Values estimated by a neural network for real and hypothetical materials (not first-principles results).

With ML-r2SCAN+rVV10, we obtain for amorphous Zn62Si20W14Fe4 oxide (remark: a learned potential made the glass) a formation energy of -2.09 eV/atom.
With ML-r2SCAN+U, we obtain for GaP2O8 in C2/c an estimated band gap of 0.45 eV.
With ML-r2SCAN, we obtain for Ag and Ga on each other's sites in LiGa3AgAsSe4 in P-3 (charge: 0) an energy to exchange two nearby atoms of 1.06 eV.
With ML-r2SCAN+rVV10, we obtain for MgW2O7 in P-1 an estimated band gap of 2.86 eV.
Calculations on Ga2O3(11−20) (corundum structure) covered by Tl(0001) with ML-r2SCAN+rVV10 with HSE06 band edges yield an electron barrier of 0.26 eV.
Calculations on Hf2VSnO7 in Cc with ML-r2SCAN+U (remark: without LO-TO splitting) yield a top optical phonon of 755 cm⁻¹.
Calculations on Ni3Mo2O8(TeO3) in P-1 with ML-r2SCAN+U and HSE06 yield a static permittivity of 10.5.
Calculations on the cubic MgSe2(110)/cubic K2SnCl6(110) interface, coincidence cell 2 with ML-r2SCAN+rVV10 with HSE06 band edges yield a valence offset (film less substrate) of 2.73 eV.
With ML-r2SCAN, we obtain for PrPaO4 in Pbcm a static permittivity of 25.5.
Calculations on RbNbO2 in P63/mmc with ML-r2SCAN+D4 yield a static permittivity of 12.1.
Calculations on N on the O site (NO) in KTl3UO5 in Cm with an ML model of the study of a defect (r2SCAN, against HSE06's band edges) (remark: further charges may be stable) yield a defect's formation energy in mid-gap, under the growth that favours it of 3.19 eV.
Calculations on La4Bi2O9 in P1 with ML-HSE06 yield an energy of formation of -2.70 eV per atom.
With ML-HSE06, we obtain for Gd2ZnGeO6 in Ibca an energy of formation of -2.59 eV per atom.
Calculations on the Cr self-interstitial (Cr_i) in Cr7InF24 in P1 with ML-HSE06 (remark: further charges may be stable) yield a transition level above valence band (+1/0) of 3.80 eV.
With ML-r2SCAN, we obtain for LaTcO5 in P4/nmm a mean electron mass of 2.50 electron masses.
Calculations on amorphous As63La25Ti12 oxide with ML-r2SCAN (remark: a learned potential made the glass) yield a formation energy of -2.47 eV/atom.